Properties predicted by machine learning for possibly hypothetical materials (not calculations)

Compound; Symmetry; System; Theory; Electron affinity [eV]
(111)-oriented C9H12BrNO3S surface; P-1, triclinic; from the bulk band edges; ML-r²SCAN; 2.05